Estimates from a network trained on simulations (not calculations):

* Mo2AgO7 (P-42_1m): ML-r²SCAN+U hole mass 5.2 m_e
* Co2Ni3(0001) surface (R-3m): ML-r²SCAN adsorption energy of F by r2SCAN -0.44 eV
* ZnSi2O5 (Cmcm), at 300 K: ML-r²SCAN isotopically pure lattice thermal conductivity 4.4 W/(m K)
* magnesium silicon nitride (MgSiN2) (P6_3/mmc), (10-10) surface, from the bulk band edges: ML-r²SCAN ionization energy 4.72 eV
* amorphous P33Ga15Te28Se24: ML-r²SCAN with HSE06's shift (remark: a learned potential made the glass; this method failed a lab check) predicted Tauc gap 0.93 eV
* SrHfSi3O9 (P-6c2): ML-r²SCANh (remark: without LO-TO splitting) highest zone-center phonon frequency 1145 cm-1
* amorphous Al0.43La0.34Si0.16Ba0.07O1.242N0.202: ML-r²SCAN+rVV10 (remark: a learned potential made the glass) formation energy -3.10 eV/atom
* AuCa3Sb (P2_1/m): ML-r²SCAN+rVV10 shear modulus 19.5 GPa